This document contains no calculations or measurements, only machine-learned estimates of what each named method would give. Some random noise has been added.

In ML-HSE06, the association energy (energy released on pairing, with all species neutral) associated with the S_O substitutional defect with an interstitial Mo atom as its nearest neighbour in α-Al2O3 is 0.1 eV.
For the binding energy (energy released when two neutral defects form a neutral pair) for the first-neighbour pair formed by an extra B atom between lattice sites and one Mo atom in an interstitial position in GaN, the ML-HSE06 value is 1.67 eV.
The value we adopt for the ML-HSE06 pair binding energy (neutral charge states, negative if unbound) of wurtzite ZnO with substitutional C on the O site sitting right next to Ca on the Zn sublattice is -0.2 eV.
For the nearest-neighbour configuration of C on the Mo sublattice and one Sb atom in place of a host S atom in bulk 2H-MoS2, the binding energy (energy released when two neutral defects form a neutral pair) at the ML-HSE06 level of theory is 1.6 eV.
Turning to an extra Cr atom between lattice sites with the Ba_La substitutional defect as its nearest neighbour in hexagonal La2O3, the ML-HSE06 pair binding strength (energy by which the neutral pair lies below its separate neutral constituents) amounts to 4.0 eV.
With exchange and correlation described by ML-HSE06, the neutral-pair binding energy for the Br_O substitutional defect and the Sn-on-Ga substitution in adjacent positions in the β-Ga2O3 lattice is -0.1 eV.
The ML-HSE06 pairwise binding energy for monoclinic ZrO2 containing the C_Zr substitutional defect and an extra Hf atom between lattice sites as nearest neighbours (remark: all defects neutral) is about 4.44 eV.
Turning to the nearest-neighbour configuration of Ta on the Mo sublattice and substitutional Al on the Mo site in monolayer MoS2, the ML-HSE06 defect-pair binding energy (all species neutral, positive for attraction) amounts to 1.0 eV.
For the binding energy of a single Na interstitial and substitutional Hf on the Be site on neighbouring sites in wurtzite BeO (remark: all defects neutral), ML-HSE06 yields about -0.3 eV.
The table lists the ML-HSE06 pairwise binding energy for C on the Se sublattice and an added Pd atom on top of the layer in adjacent positions in the monolayer WSe2 lattice (remark: all defects neutral) as about 2.27 eV.
The entry for a complex of an interstitial Cr atom and an interstitial Na atom at nearest-neighbour separation in zinc-blende GaP records the ML-HSE06 defect binding energy (pair and separate parts all uncharged, positive means bound) as about 1.0 eV.
